Output of a DFT surrogate:

When AcLaZn3Sn3Rh in P1 is calculated with ML-r²SCAN, the DOS at the Fermi level is 0.385 per eV per atom.

When Mg2NbGa4 in I4/mmm is calculated with ML-r²SCAN, the imaginary permittivity ε″ at 633 nm is 14.5.